Surrogate-model predictions

{"compound": "m-hafnium oxide", "system": "Y_Hf-Oᵢ associate", "method": "estimated hybrid DFT (HSE06)", "remark": "shallow levels aren't counted", "transition level ε(+1/+2) measured from the VBM [eV]": 0.24}
{"compound": "3C-silicon carbide", "system": "Al_Si-Sb_C associate", "method": "ML-hybrid DFT (HSE06)", "remark": "shallow levels aren't counted", "transition level ε(0/+1) measured from the VBM [eV]": 0.26}